1. LiNiAsO4(1 2 0) (P2/c): ML-r2SCAN+U surface energy γ 1.0 J m-2
2. PtAg3 (Pm-3m): ML-DFT (r2SCAN) E_f 0.0 eV per atom
3. ZnCrBiSbPd2Rh4 (P4/mmm): ML-DFT (r2SCAN) predicted bandgap 0.0 eV
4. melt-quenched amorphous Hf0.66Ti0.27Sr0.07OxNy (N/(N+O) = 0.43): ML-r2SCAN with HSE06's shift (remark: a learned potential made the glass; this method failed a lab check) predicted E_Tauc 3.2 eV
5. Ti5Si3 on ZnO(0001): ML-r2SCAN with HSE06 band edges (remark: this method failed a lab check) Ec − EF at the interface -0.8 eV
6. β-Ga1.75In0.25O3/β-In0.5Al1.5O3 heterojunction, coherently strained to (001)-oriented β-Al1.25Ga0.75O3: an ML model of a dielectric-dependent hybrid + spin-orbit coupling (remark: this method failed a lab check) Ev(first layer) - Ev(second layer) 0.2 eV
7. Pn-3m Cu2O(110) on Fd-3m Ge(110), fit 2: ML-r2SCAN+rVV10 with HSE06 band edges Ev(film) - Ev(substrate) -1.1 eV
8. Na2Ti12O25 (P1): ML-hybrid DFT (HSE06) (remark: without LO-TO splitting) ω_max(Γ) 961 1/cm
9. NiWTe4 (P21/m): ML-r2SCAN+rVV10 predicted bandgap 0.0 eV
10. β-AlScO3/β-Ga1.5Al0.5O3 heterojunction, coherently strained to (−201)-oriented β-Al0.5In0.25Ga1.25O3: an ML model of a dielectric-dependent hybrid + spin-orbit coupling (remark: this method failed a lab check) Ec(second layer) - Ec(first layer) -1.3 eV
11. TaIr3/AlGaSb2(110) interface: ML-r2SCAN with HSE06 band edges (remark: this method failed a lab check) Ec − EF at the interface 0.5 eV
12. face-centered cubic Rh, Al as a dilute alloying solute: ML-DFT (r2SCAN) heat of solution with respect to the pure elemental solute -2.0 eV
13. cubic LaSe(100)/hexagonal Er(10-10) junction: ML-r2SCAN+rVV10 (remark: this method failed a lab check) ideal work of separation 1.4 J m-2
14. orthorhombic InI(111) with a cubic PbSe(100) overlayer: ML-r2SCAN+rVV10 with HSE06 band edges Ev(film) - Ev(substrate) 0.1 eV
15. amorphous Hf92Fe8 oxide: ML-r2SCAN with HSE06's shift (remark: a learned potential made the glass; this method failed a lab check) predicted E_Tauc 4.7 eV
16. Fm-3m Au(111) on P4/mmm Ca3BN3(110): ML-r2SCAN+rVV10 with HSE06 band edges (remark: this method failed a lab check) Ec − EF at the interface 1.0 eV